Surrogate-model predictions

## zinc oxide (ZnO), interstitial vanadium diffusion, charge state 0
ML-predicted DFT-r2SCAN results
migration barrier: 0.96 eV

## SiC (F-43m), vacancy-mediated N diffusion, 3C, on C's site, paired with a vacancy of C, charge -1
surrogate HSE06 results
diffusion barrier: 3.78 eV

## CdTe (F-43m), Ca migration by the interstitial mechanism, zinc-blende, charge +2
ML-HSE06 results
activation energy for migration: 0.91 eV